Estimates for ideal, clean interfaces

Task: estimate the ML-predicted r2SCAN+rVV10 result for HgF2(111) covered by GaP(111)A.
Answer: interfacial work of separation 2.55 J m-2

Task: estimate the ML-predicted r2SCAN+rVV10 result for TiTc(100) covered by ScAl3(110).
Answer: interfacial work of separation 4.24 J m-2

Q: What does ML-predicted r2SCAN+rVV10 give for Ta(100) covered by Cr3Si(100)?
A: The interfacial work of separation is 4.93 J m-2.

Q: What does ML-predicted r2SCAN+rVV10 give for ErMg(100) covered by TaRu(111)?
A: The interfacial work of separation is 3.97 J m-2.

Task: estimate the ML-predicted r2SCAN+rVV10 result for MgPd(110) covered by Ni2Ge(101).
Answer: interfacial work of separation 2.5 J m-2

Task: estimate the ML-predicted r2SCAN+rVV10 result for CoSi(110) covered by BaAg2(121).
Answer: interfacial work of separation 1.98 J m-2

Task: estimate the ML-predicted r2SCAN+rVV10 result for ε-GaSe(0001) covered by TiSi(001) (remark: this method failed a lab check: work of separation).
Answer: interfacial work of separation 0.71 J m-2

Q: What does ML-predicted r2SCAN+rVV10 give for the interface between Li(110) and C(111) (diamond structure) (remark: this method failed its lab check)?
A: The interfacial work of separation is 1.45 J m-2.

Task: estimate the ML-predicted r2SCAN+rVV10 result for Zr(0001) covered by ZrN(100).
Answer: interfacial work of separation 2.94 J m-2

Task: estimate the ML-predicted r2SCAN+rVV10 result for SrTl(100) covered by Au(110).
Answer: interfacial work of separation 2.68 J m-2

Q: What does ML-predicted r2SCAN+rVV10 give for P4/mmm NbIr(101) on P-3m1 La2O2S(01-11) (remark: this method failed a lab check: work of separation)?
A: The interfacial work of separation is 1.53 J m-2.

Task: estimate the ML-predicted r2SCAN+rVV10 result for CaCN2(11-20) covered by TmAu(111) (remark: this method failed a lab check: work of separation).
Answer: interfacial work of separation 1.13 J m-2

Task: estimate the ML-predicted r2SCAN+rVV10 result for P-6m2 MoC(11-20) on P312 SrGeTeO6(0001) (remark: this method failed a lab check: work of separation).
Answer: interfacial work of separation 0.95 J m-2

Task: estimate the ML-predicted r2SCAN+rVV10 result for Ir3Si4(100) covered by LaMg(100).
Answer: interfacial work of separation 2.92 J m-2

Task: estimate the ML-predicted r2SCAN+rVV10 result for Cu2GeTe3(101) covered by TmAu(110).
Answer: interfacial work of separation 1.76 J m-2

Task: estimate the ML-predicted r2SCAN+rVV10 result for Sn(101) covered by Be(10-10).
Answer: interfacial work of separation 1.68 J m-2

Q: What does ML-predicted r2SCAN+rVV10 give for PbS(100) covered by AlGaAs2(100) [zincblende (110)]?
A: The interfacial work of separation is 0.52 J m-2.

Q: What does ML-predicted r2SCAN+rVV10 give for AlN(10-10) covered by Co2Al9(011) (remark: this method failed a lab check: work of separation)?
A: The interfacial work of separation is 2.27 J m-2.

Task: estimate the ML-predicted r2SCAN+rVV10 result for the interface between Cd(0001) and HfO2(100) (polar orthorhombic hafnia structure) (remark: this method failed a lab check: a work of adhesion's change between two substrates).
Answer: interfacial work of separation 0.55 J m-2

Q: What does ML-predicted r2SCAN+rVV10 give for the interface between Sc(0001) and NiSi(111) (MnP structure) (remark: this method has passed no lab check, and failed one on pairs that react)?
A: The interfacial work of separation is 4 J m-2.

Q: What does ML-predicted r2SCAN+rVV10 give for Cs2PbCl6(110) covered by Cs2TeCl6(110)?
A: The interfacial work of separation is 0.3 J m-2.

Task: estimate the ML-predicted r2SCAN+rVV10 result for Pd(111) on WSi2(001) (molybdenum disilicide structure) (remark: this method has passed no lab check, and failed one on pairs that react).
Answer: interfacial work of separation 4.82 J m-2

Task: estimate the ML-predicted r2SCAN+rVV10 result for LaYO3(110) covered by B6P(01-12).
Answer: interfacial work of separation 1.81 J m-2

Task: estimate the ML-predicted r2SCAN+rVV10 result for AlGaAs2(100) [zincblende (110)] covered by Zr5Al3C(10-10) (remark: this method failed a lab check: work of separation).
Answer: interfacial work of separation 2.06 J m-2

Task: estimate the ML-predicted r2SCAN+rVV10 result for RuAl(100) covered by Ni2B(110).
Answer: interfacial work of separation 5.06 J m-2

Q: What does ML-predicted r2SCAN+rVV10 give for PtIn2(111) covered by Nb3Sn(100)?
A: The interfacial work of separation is 2.59 J m-2.

Task: estimate the ML-predicted r2SCAN+rVV10 result for the interface between Ag(111) and Co-terminated CoSi(111) (FeSi structure) (remark: this method has passed no lab check, and failed one on pairs that react).
Answer: interfacial work of separation 2.14 J m-2

Q: What does ML-predicted r2SCAN+rVV10 give for the interface between RuAl(110) and WO2(100) (tugarinovite structure) (remark: this method has passed no lab check, and failed one on pairs that react)?
A: The interfacial work of separation is 2.3 J m-2.

Q: What does ML-predicted r2SCAN+rVV10 give for PbF4(001) covered by BaHCl(001)?
A: The interfacial work of separation is 0.86 J m-2.

Q: What does ML-predicted r2SCAN+rVV10 give for trigonal SiO2(01-11) covered by PdTe(10-10) (remark: this method failed a lab check: work of separation)?
A: The interfacial work of separation is 0.49 J m-2.

Q: What does ML-predicted r2SCAN+rVV10 give for CaZrO3(100) covered by LiF(100)?
A: The interfacial work of separation is 0.61 J m-2.

Q: What does ML-predicted r2SCAN+rVV10 give for Y2C(0001) covered by MnIr(112)?
A: The interfacial work of separation is 3.2 J m-2.